Estimates for ideal, clean interfaces

According to surrogate r2SCAN+rVV10, a PdGa (100)/SiO₂ (100) [I4̄2d] stack (remark: this method failed a lab check: work of separation) has an ideal work of separation (W_sep) of 1.59 J/m^2. According to surrogate r2SCAN+rVV10, a Ru₂Si (010)/CdP₂ (110) stack (remark: this method failed a lab check: work of separation) has an ideal work of separation (W_sep) of 2.09 J/m^2.